Estimated by a model fitted to DFT

At the surrogate r²SCAN+rVV10 level, a film of Cr(110) on MoC(10−10) (remark: this method has passed no lab check, and failed one on pairs that react) shows an interface separation energy of 5.3 J/m².
At the surrogate r²SCAN+rVV10 level, AlNbO4(110) on top of Li2Se(111) shows a work of separation per unit area of 0.8 J/m².
According to surrogate r²SCAN+rVV10, R-3c LaCuO3(11-20) on C2/m Sr2Ru3O10(10-1) has a work of separation per unit area of 1.1 J/m².
At the surrogate r²SCAN+rVV10 level, RuAl(110) on top of Ni2Si(101) shows a work of separation per unit area of 4.4 J/m².
At the surrogate r²SCAN+rVV10 level, HoHg(100) on top of HfS2(0001) (remark: this method failed a lab check: work of separation) shows a work of separation per unit area of 2.2 J/m².
According to surrogate r²SCAN+rVV10, P4/mmm FePt(001) on P-3m1 CaZn2As2(0001) (remark: this method failed a lab check: work of separation) has a work of separation per unit area of 2.5 J/m².
At the surrogate r²SCAN+rVV10 level, FeP2(101) on top of MgAl2O4(100) shows a work of separation per unit area of 1.8 J/m².
At the surrogate r²SCAN+rVV10 level, NiTe2(0001) on top of Fe2B(101) shows a work of separation per unit area of 1.9 J/m².
At the surrogate r²SCAN+rVV10 level, Ag(111) on top of AgYTe2(001) (remark: this method failed a lab check: work of separation) shows a work of separation per unit area of 0.9 J/m².
At the surrogate r²SCAN+rVV10 level, Co2Al9(001) on top of NbGa3(001) shows a work of separation per unit area of 3.6 J/m².
At the surrogate r²SCAN+rVV10 level, YSi(111) on top of UO3(110) (remark: this method failed a lab check: work of separation) shows a work of separation per unit area of 2.2 J/m².
According to surrogate r²SCAN+rVV10, RuB2(110) on top of TaIr3(110) has a work of separation per unit area of 5.2 J/m².
At the surrogate r²SCAN+rVV10 level, Ti2N(110) on top of Ge(111) (remark: this method failed a lab check: work of separation) shows a work of separation per unit area of 3.6 J/m².
At the surrogate r²SCAN+rVV10 level, Al(100) on top of NiFe2O4(100) [spinel (110)] (remark: this method failed a lab check: work of separation) shows a work of separation per unit area of 2.4 J/m².
At the surrogate r²SCAN+rVV10 level, Fd-3m LuIr2(111) on Cmcm Zr3AlN(021) shows a work of separation per unit area of 4.9 J/m².
According to surrogate r²SCAN+rVV10, Hf5Si3(0001) on top of Na2S(111) (remark: this method failed a lab check: work of separation) has a work of separation per unit area of 1.5 J/m².
According to surrogate r²SCAN+rVV10, YIr2(100) on top of Cu2ZnSnS4(001) (remark: this method failed a lab check: work of separation) has a work of separation per unit area of 3 J/m².
At the surrogate r²SCAN+rVV10 level, SnO(001) on top of perovskite CaSnO3(001) shows a work of separation per unit area of 0.6 J/m².
According to surrogate r²SCAN+rVV10, Ni2Si(101) on top of PdGe(101) has a work of separation per unit area of 3.4 J/m².
According to surrogate r²SCAN+rVV10, R-3m PtTe(0001) on Fm-3m Na2Se(110) (remark: this method failed a lab check: work of separation) has a work of separation per unit area of 0.4 J/m².
At the surrogate r²SCAN+rVV10 level, a film of Os(0001) on YTaO4(−111) (remark: this method failed a lab check: a work of adhesion's change between two substrates) shows an interface separation energy of 1.4 J/m².
According to surrogate r²SCAN+rVV10, Pnma Pd3B(110) on P63/mmc Hf2S(10-12) has a work of separation per unit area of 4 J/m².
At the surrogate r²SCAN+rVV10 level, R-3 SbI3(0001) on P63/mmc BN(0001) shows a work of separation per unit area of 0.3 J/m².
At the surrogate r²SCAN+rVV10 level, CrB4(101) on top of LuPd(100) shows a work of separation per unit area of 3.6 J/m².